Machine-learning estimates, not calculations

Crystal, Method, Remark, Work of separation [J m-2]
orthorhombic Ir2Si(001) on top of orthorhombic SrNbO3(010), ML-estimated r²SCAN+rVV10, -, 2.67
Fd-3m LiGa(110) on Fm-3m Co(111), ML-estimated r²SCAN+rVV10, -, 2.89
hexagonal Hf5Ge3(10-10) on top of CsCl-type NdHg(110), ML-estimated r²SCAN+rVV10, -, 2.78
trigonal SiTe2(10-10) on top of tetragonal Dy2O2Te(101), ML-estimated r²SCAN+rVV10, this method failed a lab check: work of separation, 0.58
A15 Cr3Si(110) on top of cubic MgAl2O4(110), ML-estimated r²SCAN+rVV10, this method failed a lab check: work of separation, 2.07
orthorhombic SrZrO3(001) on top of cubic Mg2Sn(110), ML-estimated r²SCAN+rVV10, -, 1.28
ε-GaSe(0001) on top of tetragonal TeO2(110), ML-estimated r²SCAN+rVV10, -, 0.21
D022 NbGa3(001) on top of tetragonal BaO2(001), ML-estimated r²SCAN+rVV10, this method failed a lab check: work of separation, 3.6
Pb(001) on Si-terminated Ti3SiC2(0001), ML-estimated r²SCAN+rVV10, "this method has passed no lab check, and failed one on pairs that react", 1.1
hexagonal Hf2S(10-10) on top of rhombohedral BaTiO3(11-20), ML-estimated r²SCAN+rVV10, this method failed a lab check: work of separation, 1.21
fcc Al(100) on top of L12 NbRh3(110), ML-estimated r²SCAN+rVV10, -, 5.14
Fm-3m PbS(100) on Fd-3m ZnRh2O4(100), ML-estimated r²SCAN+rVV10, -, 1.42
CuAu(101) on MoO3(100), ML-estimated r²SCAN+rVV10, this method failed a lab check: a work of adhesion's change between two substrates, 0.71
hexagonal BaAg5(10-10) on top of hcp Tl(0001), ML-estimated r²SCAN+rVV10, -, 1.19
L12 NbRh3(100) on top of tetragonal MgF2(101), ML-estimated r²SCAN+rVV10, this method failed a lab check: work of separation, 0.81
P213 PdGa(100) on P42/mnm MoO2(100), ML-estimated r²SCAN+rVV10, -, 1.02
hexagonal MoS2(0001) on top of rhombohedral B6As(0001), ML-estimated r²SCAN+rVV10, -, 1.33
bcc Mo(110) on top of cubic GaSb(110), ML-estimated r²SCAN+rVV10, this method failed a lab check: work of separation, 2.62
hexagonal Cd(10-10) on top of hexagonal WN(0001), ML-estimated r²SCAN+rVV10, -, 3.1
Pm-3m Fe4N(111) on I4/mcm V5Si3(101), ML-estimated r²SCAN+rVV10, -, 5
Fd-3m NdPt2(111) on Fm-3m Ir(110), ML-estimated r²SCAN+rVV10, -, 4.66
rock-salt HoS(100) on top of cubic TmMg(100), ML-estimated r²SCAN+rVV10, -, 1.94
monoclinic Ir4Si5(100) on top of rhombohedral BaSnF6(11-20), ML-estimated r²SCAN+rVV10, this method failed a lab check: work of separation, 0.45
bcc W(110) on top of D0a TaNi3(001), ML-estimated r²SCAN+rVV10, -, 5.14